Surrogate-model predictions

Calculations on the orthorhombic ZrGe2(010)/α-Ti3SiC2(0001) interface with ML-estimated r²SCAN+rVV10 yield a work of separation of 4.84 J/m².

With ML-estimated r²SCAN+rVV10, we obtain for the orthorhombic NiGe(001)/orthorhombic Pd2B(110) interface a work of separation of 2.4 J/m².

Calculations on the pyrochlore Bi2Ir2O7(111)/rhombohedral RbNdO2(0001) interface with ML-estimated r²SCAN+rVV10 (remark: this method failed a lab check: work of separation) yield a work of separation of 0.96 J/m².

Calculations on P-62m TaN(10-11) on Fm-3m RbCl(100) with ML-estimated r²SCAN+rVV10 (remark: this method failed a lab check: work of separation) yield a work of separation of 0.66 J/m².

With ML-estimated r²SCAN+rVV10, we obtain for Zn(0001) on a Li3PO4(110) substrate (remark: this method failed a lab check: a work of adhesion's change between two substrates) a work of separation of 0.39 J/m².

Calculations on the tetragonal CuAu(101)/anticotunnite Cs2S(001) interface with ML-estimated r²SCAN+rVV10 (remark: this method failed a lab check: work of separation) yield a work of separation of 0.7 J/m².

With ML-estimated r²SCAN+rVV10, we obtain for the rock-salt NbN(100)/monoclinic Ga2S3(010) interface (remark: this method failed a lab check: work of separation) a work of separation of 0.96 J/m².

Calculations on the full-Heusler Co2FeAl(110)/cubic Co2MnGa(110) interface with ML-estimated r²SCAN+rVV10 yield a work of separation of 5.58 J/m².

Calculations on the tetragonal Hf2Si(101)/orthorhombic CaCl2(100) interface with ML-estimated r²SCAN+rVV10 (remark: this method failed a lab check: work of separation) yield a work of separation of 0.83 J/m².

Calculations on the hexagonal NbSi2(10-10)/tetragonal Ta3B2(100) interface with ML-estimated r²SCAN+rVV10 yield a work of separation of 5.08 J/m².

Calculations on the α-Li3N(10-10)/cubic C(110) interface with ML-estimated r²SCAN+rVV10 yield a work of separation of 0.98 J/m².

With ML-estimated r²SCAN+rVV10, we obtain for the tetragonal TiAl3(101)/hexagonal Nb5N6(10-12) interface a work of separation of 3.39 J/m².

With ML-estimated r²SCAN+rVV10, we obtain for the cubic BaMoO3(100)/hcp Er(10-10) interface a work of separation of 3.38 J/m².

With ML-estimated r²SCAN+rVV10, we obtain for Pm-3m PrHg(111) on Fm-3m NbN(100) a work of separation of 1.67 J/m².

With ML-estimated r²SCAN+rVV10, we obtain for P42/mnm IrO2(100) on P63/mmc Na3P(10-10) (remark: this method failed a lab check: work of separation) a work of separation of 2.03 J/m².

Calculations on the cubic Ir(100)/cubic CeO2(110) interface with ML-estimated r²SCAN+rVV10 (remark: this method failed a lab check: work of separation) yield a work of separation of 2 J/m².

With ML-estimated r²SCAN+rVV10, we obtain for the cubic TlBr(100)/cubic Si(110) interface a work of separation of 0.76 J/m².

With ML-estimated r²SCAN+rVV10, we obtain for the CsCl-type TiRe(110)/cementite-type Cr3C(011) interface a work of separation of 5.79 J/m².

Calculations on the cubic Nb3Pt(100)/full-Heusler Co2MnGe(100) interface with ML-estimated r²SCAN+rVV10 yield a work of separation of 4.92 J/m².

Calculations on the hexagonal Ru(0001)/cubic Nb3Sn(110) interface with ML-estimated r²SCAN+rVV10 yield a work of separation of 5.11 J/m².

With ML-estimated r²SCAN+rVV10, we obtain for Fd-3m Si(100) on F-43m AlAs(100) a work of separation of 1.79 J/m².

With ML-estimated r²SCAN+rVV10, we obtain for P21 HfZrO4(10-2) [ferroelectric hafnia (210)] on C2/c BiO2(100) a work of separation of 1.19 J/m².

With ML-estimated r²SCAN+rVV10, we obtain for the orthorhombic BaZnOS(010)/defect chalcopyrite ZnIn2Te4(001) interface a work of separation of 0.46 J/m².

Calculations on the body-centered cubic Li(100)/rutile-type RuO2(110) interface with ML-estimated r²SCAN+rVV10 yield a work of separation of 3.5 J/m².

With ML-estimated r²SCAN+rVV10, we obtain for Nb(110) on a Ca-terminated CaTiO3(010) substrate (remark: this method failed a lab check: a work of adhesion's change between two substrates) a work of separation of 1.41 J/m².

With ML-estimated r²SCAN+rVV10, we obtain for the body-centered cubic Nb(110)/tetragonal Sr2TiO4(110) interface (remark: this method failed a lab check: work of separation) a work of separation of 1.7 J/m².

With ML-estimated r²SCAN+rVV10, we obtain for Fm-3m LaBi(100) on Fd-3m Ge(111) (remark: this method failed a lab check: work of separation) a work of separation of 1.34 J/m².

With ML-estimated r²SCAN+rVV10, we obtain for the tetragonal FePt(100)/orthorhombic BaZnOS(110) interface (remark: this method failed a lab check: work of separation) a work of separation of 1.87 J/m².

With ML-estimated r²SCAN+rVV10, we obtain for the trigonal Ta2C(0001)/tetragonal BPO4(100) interface (remark: this method failed a lab check: work of separation) a work of separation of 1.03 J/m².

Calculations on the hexagonal MoS2(0001)/tetragonal Si3Ge(110) [diamond structure (100)] interface with ML-estimated r²SCAN+rVV10 yield a work of separation of 0.38 J/m².

With ML-estimated r²SCAN+rVV10, we obtain for the face-centered cubic Rh(111)/body-centered cubic Ta(110) interface a work of separation of 6.02 J/m².

With ML-estimated r²SCAN+rVV10, we obtain for P-3m1 CaMg2N2(0001) on R3m MoS2(0001) a work of separation of 0.5 J/m².